A fitted model's guesses for real and hypothetical materials (not simulated directly).

rhombohedral FeSc3O6 (space group R3, #146), Zn_Fe | an ML model of the study of a defect (r²SCAN, against HSE06's band edges) (remark: further charges may be stable) | defect formation energy (DFE) with E_F at the center of the band gap, under defect-favoring growth conditions 0.5 eV
rhombohedral LiCdGaO3 (space group R-3m, #166), Mn_Cd, in the growth environment that most promotes this defect | ML-r²SCAN with HSE06 band edges (remark: further charges may be stable) | formation energy (E_F = E_g/2) -0.7 eV
triclinic RaSi7P10 (space group P1, #1), V_Ra, in the growth environment that most promotes this defect | ML-r²SCAN with HSE06 band edges (remark: further charges may be stable) | formation energy (E_F = E_g/2) 2.1 eV
Mg5Ag10Sn5Te15Se2S3 (space group P1), S vacancy, in the growth that favours it most | ML-r²SCAN+rVV10 with HSE06 band edges (remark: further charges may be stable) | formation energy (E_F = E_g/2) 1.3 eV
orthorhombic MgZnO2 (space group Pmc21, #26), S_O, in the growth environment that most promotes this defect | ML-r²SCAN with HSE06 band edges (remark: further charges may be stable) | formation energy (E_F = E_g/2) 1.2 eV
Cu2Si2As2SeS (space group Pm), interstitial Cl | an ML model of the study of a defect (r²SCAN, against HSE06's band edges) (remark: further charges may be stable) | defect formation energy (DFE) with E_F at the center of the band gap, under defect-favoring growth conditions 3.2 eV
orthorhombic Be2Al4Si5O18 (space group Cccm, #66), Al_Si, in the growth environment that most promotes this defect | ML-r²SCAN with HSE06 band edges (remark: further charges may be stable) | formation energy (E_F = E_g/2) 0.4 eV
orthorhombic SrZn2O3 (space group Immm, #71), H_i | an ML model of the study of a defect (r²SCAN, against HSE06's band edges) (remark: further charges may be stable) | defect formation energy (DFE) with E_F at the center of the band gap, under defect-favoring growth conditions 0.7 eV
ZnS (space group F-43m), Cl on S's site, in the growth that favours it most | ML-r²SCAN with HSE06 band edges (remark: further charges may be stable) | formation energy (E_F = E_g/2) 0.2 eV
monoclinic Ag2CdSnTe3S (space group Cm, #8), N_i | an ML model of the study of a defect (r²SCAN+rVV10, against HSE06's band edges) (remark: further charges may be stable) | defect formation energy (DFE) with E_F at the center of the band gap, under defect-favoring growth conditions 3.7 eV
Ga-jadeite (NaGaSi2O6), V_Ga, in the growth environment that most promotes this defect | ML-r²SCAN with HSE06 band edges (remark: further charges may be stable) | formation energy (E_F = E_g/2) 4.0 eV
monoclinic LiSrYS3 (space group C2/m, #12), H_i | an ML model of the study of a defect (r²SCAN, against HSE06's band edges) (remark: further charges may be stable) | defect formation energy (DFE) with E_F at the center of the band gap, under defect-favoring growth conditions 1.0 eV